Formula	Symmetry	Method	Refractive index at long wavelengths
Cs2PaF6	P4_2/mnm	ML-r2SCAN shifted to the HSE06 gap	1.459
AgGaSeS	I2_12_12_1	ML-r2SCAN+rVV10 shifted to the HSE06 gap	2.57
RaSr3Ni2O8	P21	ML-r2SCAN+U shifted to the HSE06 gap	2.31
YCuW2S8	P2	ML-r2SCAN+U shifted to the HSE06 gap	2.75
RaReH9	P6_3/mmc	ML-r2SCAN shifted to the HSE06 gap	1.90
SrHo2Mg6Te4Se4S2	P-1	ML-r2SCAN+rVV10 shifted to the HSE06 gap	2.47
KZn(NO2)3	R3	ML-r2SCAN shifted to the HSE06 gap	1.70
Zn2Al2PN5	F-43m	ML-r2SCAN+rVV10 shifted to the HSE06 gap	2.12
MnInPO4	P1	ML-r2SCAN+U shifted to the HSE06 gap	1.88
K2PtBr4	P4/mmm	ML-r2SCAN+rVV10 shifted to the HSE06 gap	1.81
ScAsO3	P2_1/c	ML-r2SCAN+U shifted to the HSE06 gap	2.01
ordered Hg0.5Zn0.5Co2S4	F-43m	ML-r2SCAN shifted to the HSE06 gap	3.22
Cs2SrHf2O6	R-3m	ML-r2SCAN shifted to the HSE06 gap	1.88
VS2F	Pnma	ML-r2SCAN+rVV10 shifted to the HSE06 gap	3.13
C12H8O3S	P-1	ML-r2SCAN+rVV10 shifted to the HSE06 gap	1.85
KNH2	P2_1/m	ML-r2SCAN+rVV10 shifted to the HSE06 gap	1.588
Ca2BiInO6	R-3	ML-r2SCAN shifted to the HSE06 gap	2.06
TmFe3(BO3)4	P3_121	ML-r2SCAN+U shifted to the HSE06 gap	1.93
Pb(SO4)2	Pmmn	ML-r2SCAN+rVV10 shifted to the HSE06 gap	1.85
Sr2AsO4	P-1	ML-r2SCAN+U shifted to the HSE06 gap	1.78
Cs2NaLi3As2	Pm	ML-r2SCAN+rVV10 shifted to the HSE06 gap	2.50
H2Rb2OI2	I4/mmm	ML-r2SCAN+rVV10 shifted to the HSE06 gap	1.71
TaSeBr	F-43m	ML-r2SCAN shifted to the HSE06 gap	3.04
AgInGeS4	I-4	ML-r2SCAN+rVV10 shifted to the HSE06 gap	2.38
Ba2FeSbO6	C2/m	ML-r2SCAN+U shifted to the HSE06 gap	2.06
BaHgGeS4	P2_1/m	ML-r2SCAN+rVV10 shifted to the HSE06 gap	2.36
CoGaAlO4	P4_1	ML-r2SCAN+U shifted to the HSE06 gap	1.88
Tl2SrMgCl6	P-1	ML-r2SCAN+rVV10 shifted to the HSE06 gap	1.85
Mn2CdMo3O12	R-3m	ML-r2SCAN shifted to the HSE06 gap	2.27
SrFe2Nb2(PO4)6	P2_1/c	ML-r2SCAN+U shifted to the HSE06 gap	1.78
In(TeO3)(OH)	P-1	ML-r2SCAN shifted to the HSE06 gap	1.91
K3Al2O4	C2	ML-r2SCAN+U shifted to the HSE06 gap	1.66